Q: What does ML-r²SCAN+rVV10, without spin-orbit coupling, over all directions give for YTeF₇ (P2₁)?
A: The mean electron mass is 2.04 m_e.

Q: What does ML-r2SCAN give for the (100) BiAlSn₂O₈ surface (Immm)?
A: The ionization energy is 7.53 eV.

Task: estimate the ML-r²SCAN+rVV10 result for amorphous Hf57Ga28Sc15 oxynitride with 79% N (remark: a learned potential made the glass).
Answer: formation energy -1.85 eV/atom

Task: estimate the ML-r²SCAN with HSE06 band edges result for Ir(Pt) in PtIn₆Ge₂O₉ (Fm3̄m) (Δμ at the growth limit of lowest defect ΔHf) (remark: further charges may be stable).
Answer: formation energy with Fermi level in mid gap 1.48 eV